Estimated by a model fitted to DFT

## monoclinic HfO2, Te in place of one O atom next to a Ni_i interstitial
ML-estimated HSE06 results
binding energy when E_F lies at the conduction band's bottom: 0.76 eV

## ZrO2 (space group P21/c), Se(O) diffusing via V(O) in charge state +2, monoclinic
ML-estimated r2SCAN results
migration barrier: 2.53 eV

## 2H-WSe2 (space group P63/mmc), Ti on W's site next to interstitial Cl
estimated HSE06 results
binding energy (positive if they attract) (Fermi level at the conduction band's bottom): 0.91 eV

## low quartz (SiO2), vacancy of O next to interstitial Cu
ML-HSE06 results
binding energy with the Fermi level at the conduction band's bottom: 0.86 eV

## ZnTe, interstitial Fe atoms with charge +2, zinc-blende
surrogate r2SCAN results
migration barrier: 0.66 eV

## diamond, nearest-neighbour pair of Cl substituting for C and Mg occupying one C site
ML-predicted HSE06 results
binding energy associated with Cl_C(+2) + Mg_C(-1) → Cl_C–Mg_C(+1): 5.82 eV

## sapphire (Al2O3), vacancy left by a missing O atom paired with the Co_i defect at nearest-neighbour distance
estimated HSE06 results
E_B (neutral): 1.89 eV

## hexagonal La2O3, interstitial oxygen beside cadmium substituting for lanthanum
ML-estimated HSE06 results
binding energy, neutral complex from neutral partners: 0.52 eV

## wurtzite AlN, Ga on Al's site next to interstitial Al
ML-HSE06 results
complex binding energy for total charge +1: 0.28 eV

## SiGe, ordered as zinc blende (the real alloy is random), interstitial Al atoms in charge state -1
estimated r2SCAN results
migration barrier: 1.12 eV

## wurtzite BeO (space group P63mc), Zr_Be substitutional defect adjacent to the Ag_Be substitutional defect
surrogate HSE06 results
binding energy, neutral complex from neutral partners: 4.87 eV

## wurtzite GaN (space group P63mc, No. 186), complex formed by vanadium at an interstitial site and substitutional lutetium on the gallium site
ML-predicted hybrid DFT (HSE06) results
binding energy Eb ((Lu_Ga–vanadium_i) (q = +1) from Lu_Ga (q = 0) + vanadium_i (q = +1), positive means attraction): 0.36 eV